ML-r²SCAN+rVV10 with HSE06 band edges gives single-layer BiOI on a Sn (100) electrode (remark: this method failed a lab check) a Schottky barrier height for electrons of -0.3 eV.
ML-r²SCAN+rVV10 predicts that single-layer PtSe$_2$ on a Hf (0001) electrode has an energy per unit area to separate the interface into unrelaxed slabs of 3.0 J m-2.
ML-r²SCAN gives Rb6HfSc2AgAu8 (I-4) a free-carrier plasma frequency of 2.0 eV.
ML-HSE06 gives a (02$\bar{2}$1)-oriented surface of gadolinium copper oxide GdCuO$_2$ (#166) (from the bulk band edges) an ionisation energy of 5.4 eV.
ML-r²SCAN+rVV10 gives ordered BeS$_{0.5}$Se$_{0.5}$ (#26) a formation enthalpy of -1.1 eV per atom.
ML-r²SCAN predicts that a (11$\bar{2}$1)-oriented surface of As2 Ce2 N2 U1 (#174) has a hydrogen adsorption energy calculated with the r²SCAN functional of -0.7 eV.
ML-r²SCAN+U gives Co1 H1 K1 O9 P2 V1 (#2) an effective mass of a hole (m*$_h$) of 9 m0.
ML-r²SCAN+rVV10 predicts that C$_{10}$H$_6$Cl$_6$HgO$_2$ (#117) has an effective mass of a hole (m*$_h$) of 6 m0.
ML-HSE06 predicts that C12H18Cu4I4N4 (P-1) has a predicted energy gap of 3.0 eV.
ML-r²SCAN predicts that crystalline MoOs deposited on amorphous HfO$_2$ (remark: a learned potential made the glass) has a work per unit area to separate the interface without relaxation of 2.7 J m-2.
ML-r²SCAN gives a Hf$_3$Si$_2$/SiGe (001) Schottky junction an interfacial energy of 1.0 J m-2.
ML-r²SCAN gives the (11-20) surface of ZnSe (R3m) a surface energy γ of 0.4 J m-2.
ML-r²SCAN+rVV10 predicts that single-layer Bi$_2$Se$_3$ on a Tl (0001) electrode has an energy per unit area to separate the interface into unrelaxed slabs of 0.5 J m-2.
an ML model of a dielectric-dependent hybrid with spin–orbit coupling gives β-Al0.25In0.25Ga1.5O3/β-Al1.5In0.25Ga0.25O3 on β-Al1.25In0.25Ga0.5O3(001) (remark: this method failed a lab check) an E$_v$(first layer) - E$_v$(second layer) of 0.3 eV.
ML-r²SCAN+rVV10 predicts that C7H7N5O (C2/c) has a formation enthalpy of -0.1 eV per atom.
ML-r²SCAN+rVV10 predicts that melt-quenched amorphous antimony-tellurium-selenium-sulfur (19 at.% Sb, 24 at.% Te, 14 at.% Se and 43 at.% S) (remark: a learned potential made the glass) has a Young's modulus of 18 GPa.
ML-r²SCAN predicts that the (041) surface of KCaI3 (Cmcm) has a surface energy γ of 0.2 J m-2.
ML-r²SCAN+rVV10 predicts that the nickel aluminum sulfide NiAlS$_2$ (#14) has a predicted energy gap of 0.1 eV.
ML-r²SCAN predicts that a (100)-oriented surface of Au8 Pt1 Sc3 W2 Zn4 (#216) has a workfunction of 4.5 eV.
ML-r²SCAN+rVV10 predicts that AgInP$_2$Se$_6$ (2L) (remark: this method failed a lab check) has an interfacial work of separation of 0.27 J m-2.
ML-r²SCAN with HSE06 band edges predicts that Co replacing Sc ($\mathrm{Co_{Sc}}$) in gadolinium scandium oxide GdSc$_3$O$_6$ (#54) (remark: further charges may be stable) has a (+/0) defect level above the top of the valence band of 1.4 eV.
ML-r²SCAN+D4 gives the (011) surface of Gd2GeO5 (P21/c) an ionisation energy of 6.4 eV.
ML-r²SCAN predicts that the indium gallium arsenide In$_2$GaAs$_3$ (#88) has a high-frequency dielectric constant ε$_∞$ (r2SCAN) of 13.
ML-r²SCAN+rVV10 predicts that amorphous Si13As5Se82 (remark: a learned potential made the glass) has an E$_{form}$ of -0.1 eV per atom.
ML-r²SCAN+U predicts that As1 Fe2 O14 P2 Ti2 (#14) has a G of 54 GPa.
ML-HSE06 with spin–orbit coupling gives the Al$_{0.1875}$Ga$_{0.8125}$As/InP interface, coherently strained to (110)-oriented GaAs (remark: this method failed a lab check) an E$_c$(second layer) - E$_c$(first layer) of -0.2 eV.
ML-r²SCAN+rVV10 predicts that B3 Bi1 O10 Sr4 (#8) has a formation enthalpy of -2.9 eV per atom.
ML-r²SCAN+rVV10 with HSE06 band edges predicts that single-layer WSi$_2$N$_4$ on a TiTe$_2$ electrode (remark: this method failed a lab check) has a Schottky barrier height for electrons of 2.0 eV.
ML-r²SCAN+U gives GaVO4 (C2/m) a G of 66 GPa.
ML-r²SCAN gives Ge4 Hf7 Nb1 Sn4 Zn8 (#164) a formation enthalpy of -0.3 eV per atom.
ML-r²SCAN with HSE06's shift gives amorphous Zn73Zr15Si12 oxide (remark: a learned potential made the glass; this method failed a lab check) a predicted E$_{Tauc}$ of 3.4 eV.
ML-r²SCAN+rVV10 with HSE06 band edges gives Rh(111) on Zr-ended CaZrO3(010) (orthorhombic perovskite structure) a Schottky barrier height for electrons of 2.7 eV.